Q: What does ML-r²SCAN give for W2CoIr5 in Amm2?
A: The ΔEf is -0.28 eV per atom.

Q: What does ML-r2SCAN with HSE06 band edges give for a TaS2/AlGaSb2(110) Schottky junction (remark: this method failed a lab check)?
A: The φBn is 0.50 eV.

Task: estimate the ML-r²SCAN result for SrLu3GaSiO9 in I4/mmm.
Answer: electron band mass 0.46 m_e

Task: estimate the ML model of a learned potential result for glassy AlScOx (Al:Sc = 79:21).
Answer: mass density ρm 3.14 g cm⁻³

Q: What does ML-r2SCAN+rVV10 give for Sr2InBi2 in P63/mmc?
A: The ΔEf is -0.78 eV per atom.

Task: estimate the ML-r²SCAN result for CrRu2As6 in P2/m.
Answer: ΔEf -0.34 eV per atom

Task: estimate the ML-r²SCAN result for NaLuCl4 in Pnma.
Answer: estimated band gap 5.35 eV

Task: estimate the ML-r²SCAN result for Na3Sr2B6O12F in P63/m.
Answer: ΔEf -2.77 eV per atom